{"compound": "glassy Hf–Ta–Ti–O (28.9 at.% Hf, 2.6 at.% Ta, 1.3 at.% Ti and 67.1 at.% O)", "method": "ML-r2SCAN with HSE06's shift", "remark": "a learned potential made the glass; this method failed a lab check", "predicted Tauc gap [eV]": 4.72}
{"compound": "glassy GeAsSe (atomic ratio Ge:As:Se = 8:11:81)", "method": "ML-r2SCAN with HSE06's shift", "remark": "a learned potential made the glass; this method failed a lab check", "predicted Tauc gap [eV]": 1.60}
{"compound": "glassy InGeS (atomic ratio In:Ge:S = 23:42:35)", "method": "ML-r2SCAN with HSE06's shift", "remark": "a learned potential made the glass; this method failed a lab check", "predicted Tauc gap [eV]": 0.48}
{"compound": "glassy Zn–Ta–B–O (39.1 at.% Zn, 4.6 at.% Ta, 2.3 at.% B and 54 at.% O)", "method": "ML-r2SCAN with HSE06's shift", "remark": "a learned potential made the glass; this method failed a lab check", "predicted Tauc gap [eV]": 2.92}
{"compound": "amorphous Ge34Sb29Te37", "method": "ML-r2SCAN with HSE06's shift", "remark": "a learned potential made the glass; this method failed a lab check", "predicted Tauc gap [eV]": 0.32}
{"compound": "amorphous Hf48Zr35Al11Ba6 oxynitride with 28% N", "method": "ML-r2SCAN with HSE06's shift", "remark": "a learned potential made the glass; this method failed a lab check", "predicted Tauc gap [eV]": 3.61}
{"compound": "non-crystalline SrInSi (atomic ratio Sr:In:Si = 48:43:9)", "method": "ML-r2SCAN with HSE06's shift", "remark": "a learned potential made the glass; this method failed a lab check", "predicted Tauc gap [eV]": 1.56}
{"compound": "glassy GeSiTe (atomic ratio Ge:Si:Te = 14:37:49)", "method": "ML-r2SCAN with HSE06's shift", "remark": "a learned potential made the glass; this method failed a lab check", "predicted Tauc gap [eV]": 0.96}